Every entry in this file is a machine-learned estimate of what the listed functional would return, not a calculated or measured result. Some random noise has been added.

In this work, the vacancy-dopant cluster binding energy (amount by which the neutral cluster lies below all its isolated neutral parts) for the PGe2V complex in Si (Fd-3m) at the ML-estimated HSE06 level is 2.8 eV.
With exchange and correlation described by ML-estimated HSE06, the binding energy (neutral pair relative to its separate neutral parts, positive if bound) for a defect pair in SiGe (F-43m) with a single Re atom replacing Ge next to Fe at an interstitial site is about 1.69 eV.
Estimated attachment energy (one extra neutral interstitial joining a neutral cluster, positive if bound) for the Sc interstitial trapped by the vacancy-dopant cluster Ga3V in silicon (ML-estimated HSE06): 2.2 eV.
Our ML-estimated HSE06 estimate of the defect-pair binding energy (all species neutral, positive for attraction) for Sc at an interstitial site paired with an interstitial F atom at nearest-neighbour distance in SiGe (F-43m) is about 1.6 eV.
In the case of SiGe containing one Fe atom in place of a host Si atom and interstitial Sc as nearest neighbours, the binding energy (drop in energy from two distant neutral defects to one neutral pair) from ML-estimated HSE06 is 2.11 eV.
With exchange and correlation described by ML-estimated HSE06, the sequential binding energy (energy with which the preformed neutral cluster holds one further neutral interstitial) for one Mo atom in an interstitial position attached to the S3V cluster in silicon is about 1.25 eV.
ML-estimated HSE06 trapping energy (energy released when the neutral cluster binds one more neutral interstitial) for the complex formed when an extra Cr atom between lattice sites joins a cluster of one As substituted next to a vacancy in Ge (Fd-3m): 3.04 eV.
The pairing energy (isolated neutral defects minus neutral pair, positive if bound) for a defect pair in SiGe with Ca substituting for Si next to an extra Co atom between lattice sites, according to ML-estimated HSE06, is 1.71 eV.
Result for the AsGa2V complex in silicon, ML-estimated HSE06 level, total complex binding energy (summed formation energies of the neutral constituents minus that of the neutral cluster): 4.4 eV.
If you need the overall cluster binding energy (all species neutral, positive when more stable than the fully separated parts) for the vacancy-centred STe3V cluster in germanium, ML-estimated HSE06 gives about 9.1 eV.
